Neural-network predictions for possibly hypothetical materials (not calculations)

[ML-r²SCAN+U+rVV10 shifted to the HSE06 gap] LiCoIrCl6 [C2]: refractive index at long wavelengths = 1.99
[ML-r²SCAN+U shifted to the HSE06 gap] CaMg3O9W2 [C2]: refractive index at long wavelengths = 2.15
[ML-r²SCAN shifted to the HSE06 gap] AgFeSi2O6 [C2/c]: refractive index at long wavelengths = 1.87
[ML-r²SCAN+rVV10 shifted to the HSE06 gap] Rb2Se5Ti2 [C2/m]: refractive index at long wavelengths = 2.66
[ML-r²SCAN+U shifted to the HSE06 gap] BaCrCuF7 [C2]: refractive index at long wavelengths = 1.536
[ML-r²SCAN+rVV10 shifted to the HSE06 gap] C4H4N4Cl2 [P21/c]: refractive index at long wavelengths = 1.88
[ML-r²SCAN+rVV10 shifted to the HSE06 gap] C12N30O2Pb3Zn28 [C2]: refractive index at long wavelengths = 2.31
[ML-r²SCAN+rVV10 shifted to the HSE06 gap] BrGa15H20NO3 [P2_1]: refractive index at long wavelengths = 2.13
[ML-r²SCAN+rVV10 shifted to the HSE06 gap] C14H13GaBF4N5 [P-1]: refractive index at long wavelengths = 1.79
[ML-r²SCAN shifted to the HSE06 gap] Ca3Cl3GdO3 [Pnma]: refractive index at long wavelengths = 1.78
[ML-r²SCAN shifted to the HSE06 gap] Ge2LuNaO6 [P4/mmm]: refractive index at long wavelengths = 1.82
[ML-r²SCAN+rVV10 shifted to the HSE06 gap] RuICl6 [C2/c]: refractive index at long wavelengths = 2.62
[ML-r²SCAN+rVV10 shifted to the HSE06 gap] Cl3InSr [Cmcm]: refractive index at long wavelengths = 1.91
[ML-r²SCAN shifted to the HSE06 gap] Na2MgHgRu2O7 [P-1]: refractive index at long wavelengths = 2.43
[ML-r²SCAN shifted to the HSE06 gap] PbHf2O5 [P21/c]: refractive index at long wavelengths = 2.17
[ML-r²SCAN+rVV10 shifted to the HSE06 gap] CeNa2Se4Y [P2/m]: refractive index at long wavelengths = 2.19
[ML-r²SCAN+rVV10 shifted to the HSE06 gap] Hf4Lu2S12Sr [C2/m]: refractive index at long wavelengths = 2.44
[ML-r²SCAN+rVV10 shifted to the HSE06 gap] H13C13SN5O2 [P2_1]: refractive index at long wavelengths = 1.82
[ML-r²SCAN+rVV10 shifted to the HSE06 gap] ordered EuAl0.8Ga1.2Cl8 [Pm]: refractive index at long wavelengths = 1.69
[ML-r²SCAN+rVV10 shifted to the HSE06 gap] Cs4GeTe6 [P2_1/c]: refractive index at long wavelengths = 2.50
[ML-r²SCAN+rVV10 shifted to the HSE06 gap] BiLaSe3 [P2_1/m]: refractive index at long wavelengths = 3.30
[ML-r²SCAN+rVV10 shifted to the HSE06 gap] C5H5Br2N3 [Pbcn]: refractive index at long wavelengths = 1.84
[ML-r²SCAN+rVV10 shifted to the HSE06 gap] Br2IIr [P-1]: refractive index at long wavelengths = 2.49
[ML-r²SCAN shifted to the HSE06 gap] AgBe2F7K2 [P-42_1m]: refractive index at long wavelengths = 1.417